Q: What does ML-r²SCAN+rVV10 give for hexagonal Li$_{3}$As(0001)/cubic Cs$_{2}$TeBr$_{6}$(111) (remark: this method failed a lab check)?
A: The work of separation is 0.5 J/m².

Task: estimate the ML-r²SCAN with HSE06 band edges result for a HfRh contact on O-terminated diamond(111) (remark: this method failed a lab check).
Answer: electron barrier 3.5 eV

Task: estimate the ML-r²SCAN result for Ta4Nb4V (space group I4/mmm).
Answer: shear modulus 48 GPa

Task: estimate the ML-G0W0 with spin-orbit coupling result for Zr$_{12}$Ca$_{3}$SrBa$_{8}$O$_{36}$ (space group P4mm).
Answer: predicted band gap 5.1 eV

Q: What does ML-r²SCAN give for a-TiO$_{2}$-B$_{2}$O$_{3}$ (molar ratio 84.4:15.6) (remark: a learned potential made the glass)?
A: The static dielectric constant is 21.

Task: estimate the ML-r²SCAN result for a dilute Au solute in Pt (space group P63/mmc).
Answer: heat of solution from its element 0.2 eV

Q: What does ML-HSE give for Ba21Ti3Sn2O31 (space group P-31c)?
A: The electronic permittivity is 3.7.

Task: estimate the ML-r²SCAN+rVV10 result for a-Se$_{82}$Sb$_{15}$In$_{3}$ (remark: a learned potential made the glass).
Answer: formation energy 0.0 eV/atom

Task: estimate the ML-r²SCAN result for the Ge_Ta–Ta_Ge double antisite in NaGeTaSe$_{5}$ (space group C2/c) (charge: 0).
Answer: energy to exchange two nearby atoms 1.2 eV

Task: estimate the ML-r²SCAN result for a MgCu$_{2}$ contact on GaAs(100).
Answer: interface energy 0.5 J/m²

Q: What does ML-r²SCAN give for the (001) surface of La-Co-Ag compound La$_{4}$CoAg$_{3}$ (space group P4/mmm)?
A: The work function is 3.6 eV.

Q: What does ML-r²SCAN with HSE06 band edges give for substitutional Si on the Ga site (Si$_{\mathrm{Ga}}$) in Ga$_{2}$AsP (space group P$\bar{4}$m2) (in the growth limit that most favours this defect) (remark: further charges may be stable)?
A: The formation energy with Fermi level in mid gap is 0.4 eV.

Task: estimate the ML-r²SCAN+rVV10 result for two-layer Mg(OH)$_{2}$ (remark: this method failed a lab check).
Answer: work of separation 0.55 J/m²

Task: estimate the ML-GGA-PBEsol result for the (111) surface of Au-Cd-Al compound Au$_{15}$CdAl$_{4}$ (space group P4/mmm).
Answer: surface energy 1.0 J/m2

Q: What does ML-r²SCAN with hybrid band edges give for the P$_{0.8}$Be$_{0.2}$O$_{2.2}$/monolayer MoS$_{2}$ insulator-semiconductor interface (remark: a learned potential made the glass; this method failed a lab check)?
A: The electron barrier is 2.9 eV.

Q: What does ML-PBE0 give for the zirconium aluminum thallium fluoride Zr$_{3}$AlTl$_{6}$F$_{21}$ (space group P2$_{1}$/c)?
A: The electronic permittivity is 2.6.